At the ML-DFT (r2SCAN) level, MgCuAg [No. 31] shows an incompressibility of 88 GPa.
According to ML-DFT (r2SCAN), Au<sub>2</sub>NiY [No. 59] has a ΔE<sub>f</sub> of -0.59 eV atom⁻¹.
According to ML-DFT (r2SCAN), the aluminum–N-terminated diamond (111) interface has a specific interface energy γ<sub>i</sub> of 3.48 J/m^2.
According to ML-r²SCAN+rVV10 with HSE06 band edges, copper aluminum oxide (10-10) (P6<sub>3</sub>/mmc) on top of zinc sulfide (110) (F-43m) has a band offset VBM(CuAlO<sub>2</sub>) − VBM(ZnS) of 0.18 eV.
According to ML-DFT (r2SCAN), InLi<sub>3</sub>P<sub>2</sub> [No. 122] (evaluated at temperature T = 300 K) has a lattice thermal conductivity κ<sub>pure</sub> of isotopically pure material of 2.95 W/mK.
At the ML-r²SCAN and r²SCAN+rVV10 level, Ni<sub>2</sub>Rb<sub>10</sub>Te<sub>9</sub>Se<sub>6</sub> [No. 146] shows a clamped-ion dielectric permittivity ε(∞) of 6.97.
According to ML-HSE06 with spin–orbit coupling, the GaP<sub>0.9375</sub>As<sub>0.0625</sub>/GaP<sub>0.4375</sub>As<sub>0.5625</sub> heterojunction, pseudomorphic on Al<sub>0.9375</sub>Ga<sub>0.0625</sub>P(001) (remark: this method failed a lab check) has a band offset VBM(GaAs<sub>0.0625</sub>P<sub>0.9375</sub>) − VBM(GaAs<sub>0.5625</sub>P<sub>0.4375</sub>) of -0.37 eV.
At the ML-HSE06 with spin–orbit coupling level, the Sn<sub>0.125</sub>Ge<sub>0.875</sub>/In<sub>0.125</sub>Ga<sub>0.875</sub>As<sub>0.6875</sub>Sb<sub>0.3125</sub> heterojunction, pseudomorphic on In<sub>0.25</sub>Ga<sub>0.75</sub>As(001) (remark: this method failed a lab check) shows a band offset VBM(Ge<sub>0.875</sub>Sn<sub>0.125</sub>) − VBM(In<sub>0.125</sub>Ga<sub>0.875</sub>As<sub>0.6875</sub>Sb<sub>0.3125</sub>) of 0.30 eV.
At the ML-r²SCAN+rVV10 level, bilayer Mg2CuO2I2 (remark: this method failed a lab check) shows a reversible work of separation per unit interface area of 0.253 J/m^2.
According to ML-DFT (r2SCAN), BeLa<sub>2</sub>BaO<sub>5</sub> [No. 14] has a predicted band gap E<sub>g</sub> of 4.14 eV.
According to ML-r²SCAN+rVV10 with HSE06 band edges, O on Te's site in CdTe [F-43m] (in the growth that favours it most) (remark: further charges may be stable) has a midgap formation energy of 1.38 eV.
At the ML-r²SCAN+rVV10 with HSE06 band edges level, strontium nitride iodide (10-14) (R-3m) on top of boron phosphide (110) (F-43m) shows a band offset VBM(Sr<sub>2</sub>NI) − VBM(BP) of 0.56 eV.
At the ML-r²SCAN+rVV10 level, C<sub>5</sub>H<sub>4</sub>CdN<sub>10</sub> [No. 2] shows a hole effective mass of 6.5 m_e.
At the ML-DFT (r2SCAN) level, Ga<sub>17</sub>Lu<sub>4</sub>Eu<sub>8</sub>Si<sub>3</sub>O<sub>45</sub>N<sub>3</sub> [No. 1] shows an elastic shear modulus of 72 GPa.
According to ML-r²SCAN+rVV10, two-layer YI<sub>3</sub> (remark: this method failed a lab check) has a reversible work of separation per unit interface area of 0.171 J/m^2.
According to ML-r²SCAN+rVV10, amorphous gallium-indium-germanium (53 at.% Ga, 17 at.% In and 30 at.% Ge) (remark: a learned potential made the glass) has a material density of 5.91 g/cc.
At the ML-r²SCAN+U level, As<sub>2</sub>NiMnO<sub>6</sub> [No. 14] (evaluated at temperature T = 300 K) shows a lattice thermal conductivity κ<sub>pure</sub> of isotopically pure material of 3.7 W/mK.
According to ML-DFT (r2SCAN), SrMg6Cu2 [P4/mmm] has an elastic shear modulus of 21.0 GPa.
According to an ML model of the study of adsorption in HSE06 (starting from r²SCAN+rVV10's structures), a ZrMoGe(010) slab [No. 63] has an energy of oxygen adsorption with the Heyd–Scuseria–Ernzerhof (HSE06) functional of -1.24 eV.
At the ML-r²SCAN with HSE06 band edges level, the PtSn–c-BN (001) interface (remark: this method failed a lab check) shows an n-SBH of 3.35 eV.
At the ML-r²SCAN+rVV10 with HSE06 band edges level, Sr(111) on Al2O3(0001) (corundum structure) shows an n-SBH of 2.81 eV.
According to ML-HSE06 with spin–orbit coupling, the Sn<sub>0.09375</sub>Si<sub>0.90625</sub>/Ge<sub>0.1875</sub>Si<sub>0.8125</sub> heterojunction, pseudomorphic on Si<sub>0.75</sub>Ge<sub>0.25</sub>(001) (remark: this method failed a lab check) has a band offset CBM(Si<sub>0.8125</sub>Ge<sub>0.1875</sub>) − CBM(Si<sub>0.90625</sub>Sn<sub>0.09375</sub>) of 0.02 eV.
At the ML-DFT (r2SCAN) level, Ni<sub>10</sub>Ga<sub>2</sub>Er<sub>3</sub>Ca<sub>2</sub> [No. 176] shows an elastic shear modulus of 46.6 GPa.
At the ML-r²SCAN+rVV10 level, C<sub>4</sub>H<sub>10</sub>CuIN<sub>2</sub> [No. 12] shows an electron effective mass of 0.98 m_e.